These calculated values have been blurred a little, so none is exact.

Result for interstitial He diffusion in ordered ferroelectric ZrHfO4 (neutral), approximate HSE06 level, 2D migration barrier in the (0 1 0) plane: about 0.89 eV.
Based on approximate HSE06, the E_mig along [0 0 1] for interstitial Ta diffusion in β-Si3N4 (+2 charge state, unpaired electrons: 3) is estimated at about 1.98 eV.
Density functional theory with approximate r²SCAN puts the E_mig along [1 -1 0] for interstitial Sb diffusion in rutile SnO2 (+3 charge state) at about 1.15 eV.
The entry for interstitial Ta diffusion in rutile GeO2 (+3 charge state) records the approximate HSE06 E_mig along [0 0 1] as about 3.03 eV.
Within approximate HSE06, the 2D migration barrier in the (0 0 1) plane for interstitial As diffusion in bulk 2H-WS2 (-1 charge state) (remark: In r2SCAN a form with the displaced host atom further from the guest, or the host further rearranged, lies up to 0.3 eV below the lowest compact form) comes to 0.8 eV.
The 2D migration barrier in the (0 0 1) plane for interstitial B diffusion in hexagonal La2O3 (-1 charge state, unpaired electrons: 2) (remark: If the spin changes on the way, to 0 unpaired electrons, the barrier in r2SCAN could be as low as 1.32 eV; If the spin changes on the way, to 0 unpaired electrons, the barrier in HSE06 could be as low as 1.39 eV), according to approximate HSE06, is about 2.1 eV.
According to approximate r²SCAN, the 3D migration energy barrier E_m for interstitial Sb diffusion in InP (+3 charge state) equals about 0.8 eV.
Method: approximate r²SCAN; property: 3D migration energy barrier E_m; structure: interstitial Co diffusion in cuprite Cu2O (+1 charge state, unpaired electrons: 2) (remark: The search reached its limit of time before it had tried every likely hop, so a lower path is likelier than usual); value: 0.29 eV.
Note that the approximate HSE06 3D migration energy barrier E_m for vacancy-mediated Cl diffusion on the O sublattice in bixbyite Y2O3 (+3 charge state) is 1.60 eV.
If approximate r²SCAN is used for interstitial H diffusion in bulk 2H-MoS2 (+1 charge state), the resulting 2D migration barrier in the (0 0 1) plane is about 0.21 eV.
For Ag migration by the interstitial mechanism in ZnS (F-43m, zinc-blende, charge +1), the approximate HSE06 3D migration energy barrier E_m is 0.47 eV.
With exchange and correlation described by approximate HSE06, the 2D migration barrier in the (0 0 1) plane for Mo migration by the interstitial mechanism in ZnO (P63mc, wurtzite, charge +4, unpaired electrons: 2) (remark: In r2SCAN a form with the displaced host atom further from the guest, or the host further rearranged, lies up to 0.8 eV below the lowest compact form) is 1.24 eV.
The predicted 3D migration energy barrier E_m for Ca migration by the interstitial mechanism in ZnS (F-43m, zinc-blende, charge +2), using approximate HSE06, is about 0.7 eV.
We consider vacancy-mediated Te diffusion on the C sublattice in diamond-cubic C (neutral) (remark: r2SCAN's barrier changed by -0.51 eV from the smaller supercell to the larger, so it may not be converged in the cell's size), for which the approximate r²SCAN 3D migration energy barrier E_m is 10.5 eV.
The short answer is that the approximate r²SCAN 3D migration energy barrier E_m for interstitial Cr diffusion in Si (+1 charge state, unpaired electrons: 5) is 0.59 eV.
Density functional theory with approximate r²SCAN puts the E_mig along [1 0 1] for interstitial Mo diffusion in monoclinic ZrO2 (+2 charge state, unpaired electrons: 2) (remark: In HSE06 the form with 0 unpaired electrons is 0.13 eV lower, and its own barrier is 3.35 eV) at 2.70 eV.
For interstitial Br diffusion in rutile SnO2 (-1 charge state) (remark: In r2SCAN a form with the displaced host atom further from the guest, or the host further rearranged, lies up to 0.5 eV below the lowest compact form), the E_mig along [0 0 1] at the approximate r²SCAN level of theory is about 0.21 eV.
In the approximate r²SCAN description of vacancy-mediated C diffusion on the O sublattice in rutile GeO2 (neutral, unpaired electrons: 2) (remark: In HSE06 the form with 0 unpaired electrons is 0.08 eV lower, and its own barrier is 2.84 eV), the 3D migration energy barrier E_m is about 3.3 eV.
